Surrogate-model predictions for real and hypothetical materials (not first-principles results).

ML-r²SCAN run on AuBO3 (0 1 0) surface (space group P21/c), from the bulk band edges finished: E_vac − E_VBM = 7.47 eV
ML-r²SCAN run on BiZrO4 (1 -1 2) surface (space group P-1), from the bulk band edges finished: E_vac − E_VBM = 6.22 eV
ML-r2SCAN+rVV10 run on Ag2MgGeTe2Se2 (space group C2), (100) surface, from the bulk band edges finished: E_vac − E_VBM = 5.09 eV
ML-r2SCAN+rVV10 run on Li4Ag2Te3 (20-21) surface (space group P-3m1), from the bulk band edges finished: E_vac − E_VBM = 4.43 eV
ML-HSE run on Sr4Ho2Ge2Te4S7 (1 0 1) surface (space group Cc), from the bulk band edges (remark: 4f levels left out) finished: E_vac − E_VBM = 5.62 eV
ML-r²SCAN run on NaInS2 (space group C2/c), (110) surface, from the bulk band edges finished: E_vac − E_VBM = 5.45 eV
ML-HSE run on GaSnF4 (1 1 -3) surface (space group C2/m), from the bulk band edges finished: E_vac − E_VBM = 7.02 eV
ML-HSE run on WMoS4 (11-20) surface (space group R3m), from the bulk band edges finished: E_vac − E_VBM = 5.37 eV
ML-HSE run on CaY2Ag2O5 (3 0 -1) surface (space group C2/m), from the bulk band edges finished: E_vac − E_VBM = 5.56 eV
ML-r²SCAN run on Ba2Fe2O5 (space group P21/c), (10-2) surface, from the bulk band edges finished: E_vac − E_VBM = 4.08 eV
ML-HSE run on NaBe2AlO4 (0001) surface (space group R-3m), from the bulk band edges finished: E_vac − E_VBM = 3.73 eV
ML-r²SCAN run on LiInP2Se7 (space group P21), (100) surface, from the bulk band edges finished: E_vac − E_VBM = 5.95 eV
ML-HSE run on Rb2ThF6 (10-10) surface (space group P-3m1), from the bulk band edges finished: E_vac − E_VBM = 8.52 eV
ML-r²SCAN run on Cu2S2O7 (space group P-1), (001) surface, from the bulk band edges finished: E_vac − E_VBM = 5.96 eV
ML-HSE run on Rb6MoP4 (21-30) surface (space group P63mc), from the bulk band edges finished: E_vac − E_VBM = 2.11 eV
ML-HSE run on CsLuCdSe3 (0 1 0) surface (space group Cmcm), from the bulk band edges finished: E_vac − E_VBM = 3.28 eV
ML-r2SCAN+rVV10 run on Na2GeP2 (1 1 0) surface (space group Ibam), from the bulk band edges finished: E_vac − E_VBM = 2.94 eV
ML-HSE run on Ba2InPaO6 (1 2 3) surface (space group I4/m), from the bulk band edges finished: E_vac − E_VBM = 6.56 eV
ML-HSE run on Zn4Pt2Se3O7 (1 1 1) surface (space group Fddd), from the bulk band edges finished: E_vac − E_VBM = 5.83 eV
ML-r2SCAN+rVV10 run on SiSb2 (0 1 0) surface (space group Pbam), from the bulk band edges finished: E_vac − E_VBM = 4.65 eV
ML-HSE run on In2Te3 (1 0 0) surface (space group Pnma), from the bulk band edges finished: E_vac − E_VBM = 5.55 eV
ML-HSE run on Li2CO3 (21-31) surface (space group P63/mcm), from the bulk band edges finished: E_vac − E_VBM = 6.72 eV
ML-HSE run on Ra2SiO4 (1 1 0) surface (space group C2/m), from the bulk band edges finished: E_vac − E_VBM = 5.22 eV
ML-r2SCAN+rVV10 run on AlSb (space group P63mc), (10-10) surface, from the bulk band edges finished: E_vac − E_VBM = 4.96 eV
ML-r2SCAN+rVV10 run on Ru2Ge3 (space group Pbcn), (021) surface, from the bulk band edges finished: E_vac − E_VBM = 4.44 eV
ML-r2SCAN+rVV10 run on Ba3Ca9Tm4Sb12 (space group R-3m), (0001) surface, from the bulk band edges (remark: 4f levels left out) finished: E_vac − E_VBM = 2.41 eV
ML-r2SCAN+rVV10 run on C10H10Br2O6 (space group Cc), (11-2) surface, from the bulk band edges finished: E_vac − E_VBM = 6.36 eV
ML-HSE run on Ba7SrU4Zn4O24 (0 0 1) surface (space group P21/c), from the bulk band edges finished: E_vac − E_VBM = 4.83 eV
ML-r2SCAN+rVV10 run on NbS3 (0 0 1) surface (space group P-1), from the bulk band edges finished: E_vac − E_VBM = 4.96 eV
ML-r²SCAN run on Sc2MnNiO6 (1 1 1) surface (space group Fd-3m), from the bulk band edges finished: E_vac − E_VBM = 5.99 eV
ML-r²SCAN run on La3InO6 (0 1 0) surface (space group Cmc21), from the bulk band edges finished: E_vac − E_VBM = 6.13 eV
ML-HSE run on C10H8O6Mg (0 1 0) surface (space group C2/c), from the bulk band edges finished: E_vac − E_VBM = 6.43 eV